Estimates, from a fitted model

# ML-estimated thermal conductivity [W m⁻¹ K⁻¹]; ML-estimated volume per atom [Å³]; ML-estimated Vickers hardness [GPa]; ML-estimated bulk modulus [GPa]
Ca2 O4 Zr1: 4.2, 13.25, 7.5, 127
Ag1 O1 Pr1 Se1: 1.6, 19.36, 2.49, 76
F-43m Se8SnV4: 1.6, 20.8, 3.86, 70
As1 S3 Sb1: 1.0, 23.6, 0.58, 22.0
Cd₀.₀₆Cu₀.₉₄Te: 11, 22.9, 1.53, 48.7
As2 Pd1 S4: 3.8, 22.2, 0.95, 18.1
Al3 Ba4 Nd1 O10: 1.4, 16.03, 6.5, 99
B3 S4: 9, 19.07, 3.62, 15.4
Li₀.₁₂Ag₀.₈₈InTe₂: 1.0, 31.9, 1.22, 33.7
Au1 Co1 Y1: 4.3, 18.37, 5.1, 112
Cd2 Ga2 H4 O6 Se1: 2.2, 12.22, 2.83, 67